{"formula": "MgBO₅P", "sg": "P2₁/c", "xc": "ML-HSE", "high-frequency polarizability α∞ [Å³ per formula unit]": 6.4}